Machine-learning estimates, not calculations

Within estimated HSE06, F on the O site next to substitutional Ni on the Y sublattice in C-type Y2O3 is found to have a neutral-state association energy of 4.31 eV.